Formula, Functional, Remark, Unrelaxed work of adhesion [J m-2]
"alumina with a largely disordered Ru3Pb overlayer, with 2 O/nm² at the interface", ML-r2SCAN meta-GGA, a learned potential made the glass, 1.55
silica with a Pd3Ti overlayer, ML-r2SCAN meta-GGA, a learned potential made the glass, 0.64
silica with a largely disordered PbRh overlayer, ML-r2SCAN meta-GGA, a learned potential made the glass, 0.12
"alumina with a crystalline Zr3TiN4 overlayer, with 4.5 O/nm² at the interface", ML-r2SCAN meta-GGA, a learned potential made the glass, 4.34
"alumina with an AlNi overlayer, with 7 O/nm² at the interface", ML-r2SCAN meta-GGA, a learned potential made the glass, 3.11
alumina with a crystalline Cu3Ni overlayer, ML-r2SCAN meta-GGA, a learned potential made the glass, 1.00
crystalline V3NbC4 on amorphous ZrO2, ML-r2SCAN meta-GGA, a learned potential made the glass, 1.39
"hafnium oxide with a crystalline TaTiN2 overlayer, with 7 O/nm² at the interface", ML-r2SCAN meta-GGA, a learned potential made the glass, 4.74
largely disordered Mo3Zr on amorphous ZrO2, ML-r2SCAN meta-GGA, a learned potential made the glass, 3.67
zirconia with a largely disordered BeIr overlayer, ML-r2SCAN meta-GGA, a learned potential made the glass, 3.24
silica with a Pb3Ti overlayer, ML-r2SCAN meta-GGA, a learned potential made the glass, 0.06
Co3Au on amorphous Al2O3, ML-r2SCAN meta-GGA, a learned potential made the glass, 0.86
alumina with a ZrBe overlayer, ML-r2SCAN meta-GGA, a learned potential made the glass, 3.45
crystalline PtC on amorphous HfSiO4 with 2 O/nm² between them, ML-r2SCAN meta-GGA, a learned potential made the glass, 1.50
"alumina with a Sr3Nb overlayer, with 2 O/nm² at the interface", ML-r2SCAN meta-GGA, a learned potential made the glass, 2.67
silica with a RuY overlayer, ML-r2SCAN meta-GGA, a learned potential made the glass, 2.14
Lu3Ta on amorphous SiO2, ML-r2SCAN meta-GGA, a learned potential made the glass, 3.52
"zirconia with a crystalline HfYC2 overlayer, with 4.5 O/nm² at the interface", ML-r2SCAN meta-GGA, a learned potential made the glass, 4.13
silica with a crystalline Ta3AlC4 overlayer, ML-r2SCAN meta-GGA, a learned potential made the glass, 0.95
"zirconia with an osmium overlayer, with 7 O/nm² at the interface", ML-r2SCAN meta-GGA, a learned potential made the glass, 1.95
silica with a crystalline NiW overlayer, ML-r2SCAN meta-GGA, a learned potential made the glass, 1.61
"zirconia with a crystalline Au3Ni overlayer, with 7 O/nm² at the interface", ML-r2SCAN meta-GGA, a learned potential made the glass, 2.41
"alumina with an Au3Ti overlayer, with 4.5 O/nm² at the interface", ML-r2SCAN meta-GGA, a learned potential made the glass, 2.87
hafnium silicate with a crystalline Nb3Ir overlayer, ML-r2SCAN meta-GGA, a learned potential made the glass, 2.30
silica with a Rh3Ir overlayer, ML-r2SCAN meta-GGA, a learned potential made the glass, 0.60
alumina with a Lu3Ni overlayer, ML-r2SCAN meta-GGA, a learned potential made the glass, 3.91
silica with a BiLa overlayer, ML-r2SCAN meta-GGA, a learned potential made the glass, 1.24
silica with an Ir3Nb overlayer, ML-r2SCAN meta-GGA, a learned potential made the glass, 1.08
zirconia with a PdSr overlayer, ML-r2SCAN meta-GGA, a learned potential made the glass, 2.28
zirconia with a Ti3Bi overlayer, ML-r2SCAN meta-GGA, a learned potential made the glass, 2.30
silica with a La3Nb overlayer, ML-r2SCAN meta-GGA, a learned potential made the glass, 2.81
silica with a crystalline Zr3NbN4 overlayer, ML-r2SCAN meta-GGA, a learned potential made the glass, 1.16